Task: estimate the ML-r2SCAN+rVV10 with HSE06 band edges result for Fd-3m Ge(110) on I4/mmm Ba3In2O6(001).
Answer: valence band step from Ba3In2O6 to Ge 2.1 eV

Task: estimate the ML-r2SCAN+rVV10 with HSE06 band edges result for a film of rhombohedral gallium oxide (01-12) on Ba2ZnN2(001).
Answer: valence band step from Ba2ZnN2 to Ga2O3 -2.9 eV